Surrogate-model predictions

Within surrogate r2SCAN+rVV10, the Sr(001)/TaN(10−11) (ε-TaN type) interface (remark: this method has passed no lab check, and failed one on pairs that react) is found to have a work of separation of 1.93 J/m². orthorhombic Fe3Al2Si4(001) deposited on hexagonal TaSi2(10-11) was studied in surrogate r2SCAN+rVV10, where its work of separation equals 3.63 J/m². Cu(111) on K-ended KMgF3(001) (cubic perovskite structure) was studied in surrogate r2SCAN+rVV10 (remark: this method failed a lab check: a work of adhesion's change between two substrates), where its work of separation equals 0.29 J/m². Fm-3m Ag(110) on I4/mmm SnF4(001) was studied in surrogate r2SCAN+rVV10 (remark: this method failed a lab check: work of separation), where its work of separation equals 0.55 J/m². rhombohedral RbSmS2(10-14) deposited on cubic AlSb(110) was studied in surrogate r2SCAN+rVV10, where its work of separation equals 0.54 J/m². Within surrogate r2SCAN+rVV10, tetragonal Mn3Ga(001) deposited on face-centered cubic Ni(111) is found to have a work of separation of 4.22 J/m². R-3m NiBr2(0001) on Fm-3m Ar(111) was studied in surrogate r2SCAN+rVV10, where its work of separation equals 0.17 J/m². Within surrogate r2SCAN+rVV10, hexagonal LaZn5(0001) deposited on rhombohedral Bi(0001) is found to have a work of separation of 0.91 J/m². β-Mo2N(100) deposited on cubic LaPt2(110) was studied in surrogate r2SCAN+rVV10, where its work of separation equals 2.72 J/m². Within surrogate r2SCAN+rVV10, orthorhombic PdSi(011) deposited on β′-NbRu(101) is found to have a work of separation of 3.52 J/m². Within surrogate r2SCAN+rVV10, Fm-3m Ca(110) on I4/mcm Ta2B(001) is found to have a work of separation of 2.18 J/m². Within surrogate r2SCAN+rVV10, trigonal Ti2O(0001) deposited on hexagonal WC(11-20) is found to have a work of separation of 6.4 J/m². Within surrogate r2SCAN+rVV10, λ-LaBO3(101) deposited on ferroelectric orthorhombic HfO2(100) is found to have a work of separation of 1.6 J/m². Within surrogate r2SCAN+rVV10, Cmcm ScGe2(010) on P4/nmm TmOI(001) (remark: this method failed a lab check: work of separation) is found to have a work of separation of 0.79 J/m². orthorhombic CoGe2(111) deposited on tetragonal PdHg(111) was studied in surrogate r2SCAN+rVV10, where its work of separation equals 2.19 J/m². Within surrogate r2SCAN+rVV10, cubic MgAg(111) deposited on L12 HfIr3(111) is found to have a work of separation of 2.99 J/m². P4/mmm CuAu(110) on C2/m Ni3Sn4(20-1) was studied in surrogate r2SCAN+rVV10, where its work of separation equals 2.23 J/m². Within surrogate r2SCAN+rVV10, cubic K2O(110) deposited on zinc-blende ZnTe(110) is found to have a work of separation of 1.09 J/m². cubic ThN(100) deposited on cubic Cs2SnCl6(111) was studied in surrogate r2SCAN+rVV10 (remark: this method failed a lab check: work of separation), where its work of separation equals 1.94 J/m². the NiAl(110)/scheelite-type LiYF4(112) interface was studied in surrogate r2SCAN+rVV10 (remark: this method failed a lab check: a work of adhesion's change between two substrates), where its work of separation equals 0.48 J/m². Within surrogate r2SCAN+rVV10, α-BiTaO4(010) deposited on monoclinic AlGa3N4(010) [wurtzite (11-20)] is found to have a work of separation of 1.34 J/m². Within surrogate r2SCAN+rVV10, tetragonal Co2B(110) deposited on cubic TiN(100) is found to have a work of separation of 2.88 J/m². the Os(0001)/orthorhombic perovskite-type LaScO3(001) interface was studied in surrogate r2SCAN+rVV10 (remark: this method failed a lab check: a work of adhesion's change between two substrates), where its work of separation equals 1.65 J/m². Within surrogate r2SCAN+rVV10, body-centered tetragonal In(110) deposited on monoclinic ZnSiO3(110) (remark: this method failed a lab check: work of separation) is found to have a work of separation of 0.73 J/m².